# Surrogate-model predictions for real and hypothetical materials (not calculations)

When monoclinic Ga₄CrCaO₉ (space group #14) is calculated with ML-DFT-r2SCAN, the single-crystal elastic constant C33 is 245 GPa. We ran ML-DFT-r2SCAN on Ca2Ir4Ga3Ge (space group P-4m2) and found that its single-crystal elastic constant C33 is 185 GPa. When rhombohedral Ba₃AsO₄F₃ (space group #146) is calculated with ML-DFT-r2SCAN, the single-crystal elastic constant C33 is 86 GPa. We ran ML-r2SCAN+rVV10 on rhombohedral YLa₃Ba₃Te₈ (space group #166) and found that its single-crystal elastic constant C33 is 53 GPa. When tetragonal AuCo₂Mg₂ (space group #127) is calculated with ML-DFT-r2SCAN, the single-crystal elastic constant C33 is 146 GPa. When trigonal GaInAu₂O₄ (space group #164) is calculated with ML-r2SCAN+U, the single-crystal elastic constant C33 is 411 GPa. We ran ML-r2SCAN+rVV10 on monoclinic ScLa₆As₂S₃ (space group #12) and found that its single-crystal elastic constant C33 is 107 GPa. We ran ML-DFT-r2SCAN on rhombohedral AlSr (space group #166) and found that its single-crystal elastic constant C33 is 39 GPa. When CrPdGa (space group P-62m) is calculated with ML-DFT-r2SCAN, the single-crystal elastic constant C33 is 168 GPa. We ran ML-DFT-r2SCAN on monoclinic NiZr₂Si₂ (space group #12) and found that its single-crystal elastic constant C33 is 280 GPa. We ran ML-r2SCAN+U on triclinic Ni₂VMg₁₆CaO₂₀ (space group #2) and found that its single-crystal elastic constant C33 is 325 GPa. When tetragonal SnScTe (space group #129) is calculated with ML-DFT-r2SCAN, the single-crystal elastic constant C33 is 120 GPa.